Estimates, from a fitted model

Each compound, then its ML-estimated mean atomic volume [Å³ per atom]
La3YH6O9 [P21/c]: 11.38
TaGe0.75C0.25: 15.22
RbFeCuP1.25V0.75O8: 13.28
Fe3Zn2Na2Sb5: 22.5
KBiI4O12: 16.18
WCa2SrO6: 13.47
Fe2.01Mn0.03Mo2.682Te0.298O8: 12.01
GdLiCs2Cl6: 29.2
Ag2Cd0.06Hg0.94I4: 36.4
LaBaBr4: 33.2
monoclinic Gd4Na14O13 [P21/c, No. 14]: 15.02
TiBaO4: 14.51
V3NiBa3H3S13: 21.5
SrLi2As2: 20.5
Cr2Mg: 14.70
Ba6Si6S17: 25.8
MgSe4Bi2: 26.9
LiTiRhF9: 12.33
AlF4: 11.04
InAuMg: 20.2
FeCaBa2ClF7: 16.40
MnSrF6: 12.37
Ba3Al2Ge3O12: 14.82
La2Br3N: 27.4